Estimates, from a fitted model

Columns: ML-estimated formation enthalpy [eV/atom]; ML-estimated volume per atom [Å³]; ML-estimated thermal conductivity k [W/m·K]
Fe2Se2.8S0.2 = -0.36 18.35 2.0
CePt3 = -0.94 17.79 5.1
Sn0.2Ge0.8S = -0.39 21.7 1.0
Y2(RuN2)3 = -0.64 11.41 13
EuScWO6 = -3.18 12.39 4.2
CoBi = 0.10 18.64 16
Ba3Si0.9Ge0.1O5 = -3.22 16.68 1.4
NdTiHO3 = -2.89 11.50 2.3